Properties predicted by machine learning (not first-principles results).

We ran ML-HSE06 on amorphous Si₀.₅₁Ta₀.₃₅Y₀.₁₄O₁.₉₂N₀.₁₂ (remark: a learned potential made the glass) and found that its predicted bandgap energy with band tails included is 4.5 eV. When La₁₅Y₄In (space group P4/mmm) is calculated with ML-r²SCAN, the predicted band gap is 0.0 eV. When Ti₃Nb/Al₂O₃, with 2 interfacial O atoms per nm² is calculated with ML-r²SCAN (remark: a learned potential made the glass), the ideal work of separation with unrelaxed surfaces is 3.4 J m⁻². We ran ML-r2SCAN+rVV10 on cubic ScPtSb(110) on a rhombohedral B(112̄0) substrate (remark: this method failed a lab check) and found that its work of interfacial separation is 2.3 J m⁻². We ran ML-r2SCAN with HSE06's shift on amorphous Sb31Ti6Se41Te22 (remark: a learned potential made the glass; this method failed a lab check) and found that its predicted optical gap E_opt from Tauc extrapolation is 1.1 eV. When Ag2Zn2SiO5 (space group Pc) is calculated with ML-r²SCAN, the E_f is -1.6 eV per atom. We ran ML-r2SCAN+U on Ce₄S₃O₃ (space group P3̄m1) and found that its B_0 is 88 GPa. When the (111̄) surface of In₂Cr₃O₁₂ (space group C2/c) is calculated with ML-r²SCAN, the VBM depth below vacuum is 8.3 eV. When V_La⁰ in LaPtZn (space group Pnma) (La-rich chemical potentials) is calculated with ML-r²SCAN, the defect formation energy is 3.1 eV. We ran ML-r²SCAN on MnSn₂V₈WO₂₈ (space group P1̄) (remark: without LO-TO splitting) and found that its highest phonon wavenumber at q = 0 (without LO–TO splitting) is 1029 cm^-1. When Nd3ScO6 (space group R-3) is calculated with ML-r²SCAN (remark: without LO-TO splitting), the highest phonon wavenumber at q = 0 (without LO–TO splitting) is 607 cm^-1. We ran ML-r²SCAN on amorphous Ta₂O₅-Bi₂O₃-Y₂O₃ (molar ratio 59:30:11) (remark: a learned potential made the glass) and found that its total dielectric constant (electronic + ionic) is 23. When Tiᵢ in TiO₂ (space group P3₁21) (growth conditions giving the lowest defect formation energy) is calculated with ML-r2SCAN with HSE06 band edges (remark: further charges may be stable), the defect formation enthalpy with the Fermi energy at midgap is -0.6 eV. When the (010) surface of Fe3Pt (space group Immm) is calculated with an ML model of the study of adsorption in HSE06+D4 (starting from r2SCAN's structures), the HSE06-D4 E_ad of H is -0.7 eV. When amorphous Te₉₄Si₆ is calculated with ML-r2SCAN with HSE06's shift (remark: a learned potential made the glass; this method failed a lab check), the predicted optical gap E_opt from Tauc extrapolation is 0.5 eV. When CsMgP (space group P4/nmm) is calculated with ML-r²SCAN, the high-frequency dielectric constant ε_∞ is 5.8.